Learned estimates of DFT results for materials that may not exist:

Formula & Space group & System & Functional & Formation energy [eV] \\
\hline
hexagonal RhBa$_3$Se$_5$ & P6$_3$/mcm, no. 193 & neutral Se vacancy defect, Se-rich chemical potentials & ML-r²SCAN+rVV10 & 1.3 \\
tetragonal CdRb$_2$GeTe$_4$ & I$\bar{4}$2m, no. 121 & neutral Rb vacancy defect, Rb-rich chemical potentials & ML-r2SCAN meta-GGA & 3.1 \\
orthorhombic YSmCs$_2$S$_4$ & Pmma, no. 51 & neutral S vacancy defect, S-rich chemical potentials & ML-r2SCAN meta-GGA & 5.0 \\
monoclinic KYN$_4$H$_8$ & C2/c, no. 15 & neutral N vacancy defect, N-rich chemical potentials & ML-r2SCAN meta-GGA & 1.6 \\
monoclinic CuSmS$_2$ & P2$_1$/c, no. 14 & neutral Cu vacancy defect, Cu-rich chemical potentials & ML-r2SCAN meta-GGA & 0.4 \\
hexagonal CuFe$_5$Sb$_3$ & P6$_3$/mcm, no. 193 & neutral Fe vacancy defect, Fe-rich chemical potentials & ML-r2SCAN meta-GGA & -0.1 \\
InRh & Pm-3m & neutral Rh vacancy, Rh-rich & ML-r2SCAN meta-GGA & 0.5 \\
tetragonal Ru$_2$ScGe$_2$ & I4/mmm, no. 139 & neutral Sc vacancy defect, Sc-rich chemical potentials & ML-r2SCAN meta-GGA & 3.9 \\
Y3Ag3In8 & Immm & neutral In vacancy, In-rich & ML-r²SCAN+rVV10 & 0.6 \\
tetragonal Nb$_5$Ti$_{15}$N$_{19}$ & P4/m, no. 83 & neutral N vacancy defect, N-rich chemical potentials & ML-r2SCAN meta-GGA & 1.2 \\
rhombohedral AgScCs$_4$TeBr & R3m, no. 160 & neutral Te vacancy defect, Te-rich chemical potentials & ML-r²SCAN+rVV10 & 4.0 \\
tetragonal Pd$_4$Tl$_5$Te$_4$ & I4/m, no. 87 & neutral Pd vacancy defect, Pd-rich chemical potentials & ML-r²SCAN+rVV10 & 0.8 \\